Surrogate-model predictions

ML-r2SCAN+rVV10 run on hexagonal Zr₅Al₃C(101̄0) on a tetragonal Zr₃Te(110) substrate finished: work of separation = 3.49 J/m²
ML-r2SCAN+rVV10 run on Pm-3m FeRh(110) on Fd-3m YRh2(110) finished: work of separation = 3.84 J/m²
ML-r2SCAN+rVV10 run on hexagonal Zn(0001) on a cubic CsPbF₃(100) substrate (remark: this method failed a lab check: work of separation) finished: work of separation = 0.38 J/m²
ML-r2SCAN+rVV10 run on monoclinic ZrTe₃(001) on a fcc Rh(100) substrate finished: work of separation = 2.07 J/m²